Compound, Space group, Method, Remark, Highest-frequency Γ mode without LO–TO splitting [cm^-1]
In3Ga2Al5Sb8As2, "P1, No. 1", ML-r²SCAN, without LO-TO splitting, 332
PrGa2SiTe5S3, P21/c, ML-r²SCAN, without LO-TO splitting, 512
ZrHfO4, "I-4m2, No. 119", ML-r²SCAN, without LO-TO splitting, 710
Ni7CuSn8, P-1, ML-r²SCAN, without LO-TO splitting, 248
Tb4Hf3NO14, "P-1, No. 2", ML-r2SCANh, without LO-TO splitting, 1044
BaAcO2(PO3), Cm, ML-r²SCAN, without LO-TO splitting, 1041
AlZr4Se8, "F-43m, No. 216", ML-r²SCAN, without LO-TO splitting, 319
K2In2SeO3, C2, ML-r2SCAN+rVV10, without LO-TO splitting, 602